crystal & space group & system & method & remark & result \\
\hline
CuMnBO$_3$ & R3m, #160 & - & ML-r2SCAN+U & - & shear modulus 27.5 GPa \\
Ca10Ge6Si & P-31m & (11-20) surface & ML-r²SCAN & - & electron work function 2.67 eV \\
PtS & P42/mmc & interstitial Pt, in the growth that favours it most & ML-r2SCAN with HSE06 band edges & further charges may be stable & energy of defect formation with the Fermi level at the gap centre 3.53 eV \\
Ba$_2$Zn$_6$Ga$_3$ & P-62m, #189 & - & ML-r²SCAN & - & plasma energy 3.59 eV \\
GaN & P63mc & Ti on Ga's site & ML-r2SCAN with HSE06 band edges & further charges may be stable & acceptor ionization energy (0/−) 3.63 eV \\
ZrPd$_2$Zn$_3$(001) surface & P-4m2, #115 & - & ML-RPBE & - & H adsorption energy (RPBE) -0.02 eV \\
PtZn/a-HfO$_2$ interface & - & - & ML-r²SCAN & a learned potential made the glass & unrelaxed work of separation 1.48 J/m^2 \\
InGe2 & P6/mmm & - & ML-GGA-PBEsol & - & electrical resistivity at 300 K 13.2 micro-ohm cm \\
K$_2$Al$_6$Si$_3$AgBi$_3$O$_{21}$ & P2, #3 & temperature: 300 & ML-r²SCAN & - & r2SCAN-BTE orientationally averaged lattice thermal conductivity at 300 K in the isotopically pure limit 1.47 W/(m K) \\
Au$_2$SiSb$_2$Te & Pmmm, #47 & - & ML-HSE & - & estimated energy band gap 0.00 eV \\
a-Hf$_{0.5}$Mg$_{0.5}$O$_{1.09}$N$_{0.27}$/GaN insulator-semiconductor interface & - & - & ML-r2SCAN with hybrid band edges & a learned potential made the glass; this method failed a lab check & electron injection barrier 1.30 eV \\
FrBeSbCl$_2$F$_6$ & Pm, #6 & - & ML-r2SCAN+rVV10 & - & estimated energy band gap 3.61 eV \\
PdPuCl$_6$ & C2/m, #12 & - & ML-r2SCAN+rVV10 & - & estimated energy band gap 0.68 eV \\
Cu$_4$ZnAl & Amm2, #38 & Cu_Zn–Zn_Cu double antisite, charge: 0 & ML-r²SCAN & - & antisite pair formation energy (nearby sites) 0.01 eV \\
MgRhPtGa & F-43m, #216 & - & ML-r²SCAN & - & estimated energy band gap 0.00 eV \\
K0.5Ag0.5TaO3/SrHfO3 on Ca0.5Pb0.5SnO3(001) & - & - & an ML model of a dielectric-dependent hybrid + SOC & this method failed a lab check & ΔE$_c$ (second layer relative to the first layer) 2.26 eV \\
Hf$_2$TaMo$_3$(11-23) surface & R-3m, #166 & - & ML-r²SCAN & - & electron work function 3.91 eV \\
thortveitite-type Sc$_2$Si$_2$O$_7$ (110) with a CuZn (110) overlayer & - & - & ML-r2SCAN+rVV10 & this method failed a lab check & interfacial work of separation 0.61 J/m^2 \\
Ti$_4$C$_2$SbTe(20-21) surface & P-6m2, #187 & - & ML-r²SCAN & - & γ$_{surf}$ 1.17 J/m^2 \\
Mg4ZnIn3GaRh3 & C2/m & - & ML-r2SCAN+rVV10 & - & shear modulus 38.5 GPa \\
C8H16O5Sn & C2/c & neutral O vacancy, O-rich & ML-r2SCAN+U & - & E$_{form}$ 3.51 eV \\
Sc$_2$I$_2$Cl(110) surface & C2/m, #12 & from the bulk band edges & ML-r2SCAN+rVV10 & - & ionization energy 4.18 eV \\
Y$_2$CuHfO$_6$ & C2/m, #12 & - & ML-HSE & - & estimated energy band gap 3.43 eV \\
RaTe & Fm-3m, #225 & point defect Te$_{Ra}$, optimal growth conditions for forming the defect & ML-r2SCAN+rVV10 with HSE06 band edges & further charges may be stable & energy of defect formation with the Fermi level at the gap centre 1.82 eV \\